Estimates, from a fitted model

# ML-estimated band gap [eV]; ML-estimated high-frequency relative permittivity
CdGa4As4S 1.43 10
KMgBi0.92Te0.08 0.09 9
V2SrBa3S9 1.46 5.7
La2S2(CS3) 2.94 6.1
ZnGa0.8In1.2Se4 2.12 6.6
BaGa1.85Al0.15GeS6 3.33 5.1
In1.81Ga0.19Se3 1.85 6.7
RbY2AsS7 2.48 5.1
SrGeI4O12 4.16 3.9
S11Tm4W4 0.90 10
HoPSe4 (I4_1/acd) 1.98 6.6
MoNa3S4Cl 2.75 3.8
AgNd2KS4 2.21 5.6
HgAgAsSe3 1.44 10
Cu3LuTe3 0.28 12
Sc5FeN6 (C2/m) 1.25 8
AsH6NO3.96Se0.04 4.83 2.4
AlRbTe2 2.61 5.0
Li3VH6O7 4.26 2.6
Cu2Zn0.92Cd0.08SnS4 1.50 7.3
WSe1.8S0.2 1.66 12
Ta4Rb2O11 3.91 3.9
Ba3As2S7 2.43 5.0
PbZrRb2S4 1.95 6.0